Output of a DFT surrogate (not first-principles results).

crystal; space group; system; theory; remark; result
Sc4MgZnC9; I4; -; ML-r2SCAN; -; room-temperature resistivity 42 μΩ-cm
Ti2VAlC(110); P4/mmm, No. 123; -; ML-r2SCAN; -; work function φ 3.4 eV
Ra2CeO4; I4/mmm, No. 139; -; ML-HSE06; -; estimated energy band gap 4.1 eV
Sc7B6C6N; R-3m, No. 166; -; ML-r2SCAN, quasi-harmonic to first order; -; direction-averaged linear expansion coefficient αL(300 K) computed with the r2SCAN functional 6 ppm/K
Nb2Tl2Cd2I6O25; C2/m, No. 12; -; ML-HSE06 with spin-orbit coupling where it matters, averaged at 300 K, over all directions; -; average hole effective mass (HSE06) 4 m₀
MnV2Bi7Te7; C2/m, No. 12; -; ML-r2SCAN+rVV10; -; plasma energy ħω_p 1.9 eV
Cs2ZnSnS4; I-42m, No. 121; -; ML-r2SCAN+rVV10; -; heat of formation -1.1 eV/atom
GeSiBr(11-24); P6_3/mmc, No. 194; -; ML-r2SCAN+rVV10; -; ionisation energy 5.4 eV
bilayer of V2Te3; -; -; ML-r2SCAN+rVV10; this method failed a lab check; reversible work of separation per unit interface area 0.34 J/m²
Ca3Se2S; Immm, No. 71; -; ML-HSE06; -; estimated energy band gap 3.0 eV
monolayer PdSe2 on Ga(010); -; -; ML-r2SCAN+rVV10 with HSE06 band edges; this method failed a lab check; Schottky barrier Φn 0.9 eV
Ba3HfSe5; P6_3/mcm, No. 193; neutral selenium vacancy (V_Se), Se-rich limit; ML-r2SCAN; -; E_form 3.3 eV
CdTe; P6_422, No. 181; silver at the cadmium position (Ag_Cd); ML-r2SCAN+rVV10 with HSE06 band edges; further charges may be stable; acceptor ionization energy (0/-1) 0.0 eV
C17H12N2O4; P-1, No. 2; -; ML-r2SCAN+rVV10; -; estimated energy band gap 2.2 eV
Y2Mg3Al4In15Pd6; C2/c, No. 15; -; ML-r2SCAN; -; plasma energy ħω_p 3.4 eV
LuRhSn; F-43m; (111) surface; ML-RPBE; -; RPBE-calculated adsorption energy E_ads for CH3 0.6 eV